Values estimated by a neural network for possibly hypothetical materials (not simulated directly).

[ML-DFT (r2SCAN)] CaBrF (Cc): CBM effective mass = 0.49 m_e
[ML-DFT (r2SCAN)] PbLuAgSe3 (Cmcm): CBM effective mass = 0.48 m_e
[ML-r2SCAN+rVV10] C12H17LiFNO (P2_1): CBM effective mass = 5.9 m_e
[ML-DFT (r2SCAN)] CuGa4O7 (Cmcm): CBM effective mass = 6.5 m_e
[ML-r2SCAN+rVV10, without spin-orbit coupling, over all directions] InGeS3 (P-31m): CBM effective mass = 0.232 m_e
[ML-r2SCAN+rVV10] C6H8IrN8O2S2 (C2/c): CBM effective mass = 16.2 m_e
[ML-DFT (r2SCAN)] Ca2RaO3 (Immm): CBM effective mass = 0.53 m_e
[ML-r2SCAN+U+rVV10] NaNiMn12Fe3W6O36 (P1): CBM effective mass = 6.0 m_e